Estimates for ideal, clean interfaces

At the estimated r2SCAN+rVV10 level, the orthorhombic YSi(001)/fcc Ni(111) interface shows a work of interfacial separation of 3.18 J/m^2. At the estimated r2SCAN+rVV10 level, the hexagonal HfB2(0001)/tetragonal PtS(110) interface (remark: this method failed a lab check: work of separation) shows a work of interfacial separation of 4.13 J/m^2. At the estimated r2SCAN+rVV10 level, P63/mmc La(0001) on C2/m Ni3Sn4(100) shows a work of interfacial separation of 2.97 J/m^2. According to estimated r2SCAN+rVV10, R-3 Ba2BiSbO6(11-20) on Pm-3m CsAu(110) has a work of interfacial separation of 0.46 J/m^2. At the estimated r2SCAN+rVV10 level, the orthorhombic Co2Si(001)/hexagonal LaCu2(10-11) interface shows a work of interfacial separation of 2.98 J/m^2. According to estimated r2SCAN+rVV10, P6/mmm NdGa2(0001) on Fm-3m Cs2SnCl6(111) (remark: this method failed a lab check: work of separation) has a work of interfacial separation of 1.79 J/m^2. According to estimated r2SCAN+rVV10, the hexagonal NbAu2(11-20)/hexagonal Mo2GaC(0001) interface has a work of interfacial separation of 4.89 J/m^2. According to estimated r2SCAN+rVV10, the cubic YP(100)/cubic SrPd2(100) interface has a work of interfacial separation of 1.79 J/m^2. According to estimated r2SCAN+rVV10, I4mm Pb2ZrTiO6(110) [perovskite (100)] on Fm-3m NaCl(110) has a work of interfacial separation of 0.8 J/m^2. According to estimated r2SCAN+rVV10, the tetragonal TiH2(112)/tetragonal BaTiO3(100) interface (remark: this method failed a lab check: work of separation) has a work of interfacial separation of 2.13 J/m^2. At the estimated r2SCAN+rVV10 level, Ibam SiS2(010) on Pm-3m CsCl(100) shows a work of interfacial separation of 0.26 J/m^2. According to estimated r2SCAN+rVV10, P-3m1 Nd2O3(01-11) on R-3m Bi2Te3(0001) has a work of interfacial separation of 0.4 J/m^2. According to estimated r2SCAN+rVV10, the monoclinic InTaO4(010)/trigonal MgI2(0001) interface has a work of interfacial separation of 0.31 J/m^2. At the estimated r2SCAN+rVV10 level, the monoclinic MoO2(100)/tetragonal Ti3Ge(101) interface shows a work of interfacial separation of 3.56 J/m^2. At the estimated r2SCAN+rVV10 level, the hexagonal InN(11-20)/rhombohedral CsICl2(01-12) interface shows a work of interfacial separation of 0.48 J/m^2. At the estimated r2SCAN+rVV10 level, the tetragonal MgSiAs2(100)/rhombohedral SmSI(0001) interface shows a work of interfacial separation of 0.24 J/m^2. According to estimated r2SCAN+rVV10, the perovskite CaSnO3(010)/tetragonal CuAlS2(101) interface has a work of interfacial separation of 0.96 J/m^2. At the estimated r2SCAN+rVV10 level, the fcc Al(111)/tetragonal GeO2(110) interface (remark: this method failed a lab check: work of separation) shows a work of interfacial separation of 1.29 J/m^2. According to estimated r2SCAN+rVV10, the rock-salt ErAs(100)/hexagonal Dy(10-10) interface has a work of interfacial separation of 1.75 J/m^2. According to estimated r2SCAN+rVV10, the C15 NdPt2(111)/cubic ZrIr3(100) interface has a work of interfacial separation of 4.52 J/m^2. According to estimated r2SCAN+rVV10, the hexagonal Mo2GaC(0001)/orthorhombic PtSi(011) interface has a work of interfacial separation of 3.94 J/m^2. At the estimated r2SCAN+rVV10 level, the hexagonal Cr2AlC(10-10)/fcc Ag(110) interface shows a work of interfacial separation of 1.77 J/m^2. At the estimated r2SCAN+rVV10 level, Ce(111)/sinoite-type Si2N2O(010) (remark: this method failed its lab check) shows a work of separation (WoS) of 2.7 J/m^2. At the estimated r2SCAN+rVV10 level, I41md NbAs(001) on P2/c ScNbO4(110) (remark: this method failed a lab check: work of separation) shows a work of interfacial separation of 1.62 J/m^2. According to estimated r2SCAN+rVV10, the rhombohedral NaScO2(0001)/trigonal Cs2PtC2(11-20) interface has a work of interfacial separation of 0.67 J/m^2. At the estimated r2SCAN+rVV10 level, the cubic YSe(100)/cubic Ir(111) interface shows a work of interfacial separation of 3.07 J/m^2. According to estimated r2SCAN+rVV10, the M'-GdTaO4(010)/TiO2(101) [I4_1/amd] interface has a work of interfacial separation of 0.99 J/m^2. At the estimated r2SCAN+rVV10 level, the fcc Cu(100)/cubic InP(110) interface (remark: this method failed a lab check: work of separation) shows a work of interfacial separation of 1.73 J/m^2. According to estimated r2SCAN+rVV10, the ferroelectric orthorhombic ZrO2(110)/monoclinic ZrS3(001) interface has a work of interfacial separation of 0.58 J/m^2. According to estimated r2SCAN+rVV10, the hexagonal YB2(10-10)/tetragonal Ta2Ni(110) interface has a work of interfacial separation of 5.95 J/m^2. According to estimated r2SCAN+rVV10, Cmcm CaAg(010) on Fm-3m Al(111) has a work of interfacial separation of 1.47 J/m^2. According to estimated r2SCAN+rVV10, the perovskite LaLuO3(001)/tetragonal LaOF(100) interface has a work of interfacial separation of 1.3 J/m^2.